Estimated by a model fitted to DFT

With ML-estimated r²SCAN+rVV10, we obtain for P6₃/mmc Nb₂GaC(101̄0) on a Pm3̄m Ba₃SnO(110) substrate a work of separation of 1 J/m².
With ML-estimated r²SCAN+rVV10, we obtain for Fm3̄m Pd(110) on a Pm3̄m PrHg(100) substrate a work of separation of 4.6 J/m².
Calculations on F-43m NiMnSb(100) on F-43m InAs(100) with ML-estimated r²SCAN+rVV10 (remark: this method failed a lab check: work of separation) yield a work of separation of 2.2 J/m².
With ML-estimated r²SCAN+rVV10, we obtain for Fd-3m LaRu2(111) on P6/mmm LaZn5(0001) a work of separation of 3 J/m².
Calculations on P6₃/mmc Mg(101̄0) on a P2₁3 CoSi(110) substrate with ML-estimated r²SCAN+rVV10 yield a work of separation of 2 J/m².
With ML-estimated r²SCAN+rVV10, we obtain for Pm3̄m CoGa(110) on a Pnma LaLuO₃(100) substrate (remark: this method failed a lab check: work of separation) a work of separation of 1.4 J/m².
With ML-estimated r²SCAN+rVV10, we obtain for Pmmn Cu₃Sn(100) on a Fm3̄m Ag(110) substrate a work of separation of 2 J/m².
With ML-estimated r²SCAN+rVV10, we obtain for Pnnm FeP₂(101) on a Cmcm AgCuS(110) substrate a work of separation of 1.3 J/m².
Calculations on Cmcm CaSO₄(001) on a Pnma CaH₂(001) substrate with ML-estimated r²SCAN+rVV10 yield a work of separation of 0.4 J/m².
With ML-estimated r²SCAN+rVV10, we obtain for R3̄m TlBiS₂(0001) on an Immm Rb₂PtS₂(011) substrate a work of separation of 0.3 J/m².
With ML-estimated r²SCAN+rVV10, we obtain for the CaWO₄(112)–Nb(110) interface (remark: this method failed a lab check: a work of adhesion's change between two substrates) a work of separation of 1.5 J/m².
Calculations on Pm3̄m BaSnO₃(110) on a Fm3̄m Cs₂SnCl₆(110) substrate with ML-estimated r²SCAN+rVV10 yield a work of separation of 0.3 J/m².
Calculations on R3̄m Cs₂O(101̄4) on a F4̄3m ZnSe(100) substrate with ML-estimated r²SCAN+rVV10 yield a work of separation of 1 J/m².
With ML-estimated r²SCAN+rVV10, we obtain for Pt(001) on TaB(111) (CrB structure) (remark: this method has passed no lab check, and failed one on pairs that react) a work of separation of 5.6 J/m².
With ML-estimated r²SCAN+rVV10, we obtain for Pm3̄m PbTiO₃(100) on a R3̄m Sr₃P₂O₈(0001) substrate a work of separation of 0.8 J/m².
With ML-estimated r²SCAN+rVV10, we obtain for P42/mnm RuO2(110) on Pm-3m TmIn3(100) a work of separation of 3.5 J/m².
Calculations on Fm3̄m TiN(100) on a Pm3̄m TiRe(100) substrate with ML-estimated r²SCAN+rVV10 yield a work of separation of 6.2 J/m².
Calculations on P6₃/mmc Ta₂AlC(0001) on an I4/m Ti₅Se₄(100) substrate with ML-estimated r²SCAN+rVV10 yield a work of separation of 2.2 J/m².
Calculations on R-3m CaGa2As2(11-20) on F-43m LiZnP(110) with ML-estimated r²SCAN+rVV10 yield a work of separation of 0.9 J/m².
With ML-estimated r²SCAN+rVV10, we obtain for Pm-3m HoRh(111) on F-43m AlAs(111)B (remark: this method failed a lab check: work of separation) a work of separation of 2.8 J/m².
With ML-estimated r²SCAN+rVV10, we obtain for the MgB-terminated MgB₂(101̄4)–Hf(0001) interface (remark: this method has passed no lab check, and failed one on pairs that react) a work of separation of 3.7 J/m².
With ML-estimated r²SCAN+rVV10, we obtain for Fd-3m ScNi2(111) on P21/c MoO2(10-1) a work of separation of 3.4 J/m².
With ML-estimated r²SCAN+rVV10, we obtain for P6̄m2 WC(101̄0) on a Fddd Ag₂SeO₄(011) substrate (remark: this method failed a lab check: work of separation) a work of separation of 1.1 J/m².
With ML-estimated r²SCAN+rVV10, we obtain for Fm3̄m GeTe(100) on an I4̄2d CdSnAs₂(100) substrate a work of separation of 0.5 J/m².